| crystal | symmetry | method | result |
|---|---|---|---|
| Nb$_{2}$Sb$_{4}$TeSe$_{2}$ | No. 70 | ML-r²SCAN | reflectance (550 nm) 47.9 % |
| In(ClO$_{3}$)$_{3}$ | No. 148 | ML-r2SCAN+rVV10 | distance to the next valence band 0.003 eV |